Estimates, from a fitted model

# ML-estimated Debye temperature Θ_D [K]; ML-estimated formation enthalpy [eV/atom]; ML-estimated shear modulus [GPa]; ML-estimated coefficient of thermal conductivity [W/(m K)]; ML-estimated atomic volume [Å³]
MnInCuSe3 204, -0.62, 18.3, 1.73, 24.5
Nb2In0.29Sn0.71C 373, -0.49, 88, 15.6, 15.62
YMn6W6 350, 0.00, 96, 6.2, 14.65
Er0.04Dy0.96 181, -0.06, 24.8, 8.4, 31.3
HfPd2Sr 193, -0.65, 27.7, 24.9, 21.8
HfPt2 [P63/mmc] 248, -1.1, 71, 13.1, 16.79
SrRh2Si2 353, -0.9, 70, 33.4, 17.61
Lu6FeAs2 225, -0.75, 42.2, 2.34, 23.0
GdCu4.09Ga7.91 339, -0.30, 54, 25.3, 15.49
Cr2PdSe4 232, -0.61, 30.4, 1.79, 19.31
K2RhC2 [P-3m1] 249, 0.01, 15.9, 3.51, 23.6
YIn2Pd5 259, -0.74, 46.1, 28.4, 17.21
MoCl6 170, -0.9, 6.8, 1.47, 25.9
Cs0.02K0.98I [Fm-3m] 127, -1.7, 5.8, 2.14, 44.6
GaFeB5Cl3O5 283, -1.7, 14.1, 4.02, 17.40
Ni0.97Co0.03 471, -0.01, 84, 144, 10.94
Gd10Ti3Co 194, -0.12, 22.9, 1.70, 27.7
K4CuRh2S6 229, -0.9, 14.7, 1.47, 24.3
Lu5W2O12 390, -3.3, 78, 2.80, 12.58
Co1.94Ni0.06C 497, 0.06, 94, 7.7, 9.33
YPt2Sn 237, -1.0, 45.5, 19.0, 19.79
TiAsWO 327, -1.3, 69, 5.4, 14.26
Ir0.54Cr0.36Sb0.84Se 260, -0.46, 49.7, 3.38, 21.2
Co1.67Fe0.33CrGa 394, -0.16, 72, 6.8, 12.07
NaCu3Mo4O12 [Im-3] 532, -1.7, 81, 2.66, 10.83
BaGaSn 227, -0.61, 28.3, 5.8, 31.5
BaPdS3 220, -1.2, 16.4, 1.55, 23.8
Ga5Te3 [I4/mcm] 202, -0.30, 21.2, 3.60, 25.5
Ir(MoO4)2 288, -1.6, 25.7, 4.35, 14.96
Ni0.32Co0.68 462, -0.03, 83, 129, 10.99
Ti5Sb3Si [P63/mcm] 366, -0.73, 69, 5.8, 17.94
Sn0.99Si0.01 199, -0.04, 19.0, 48.5, 28.7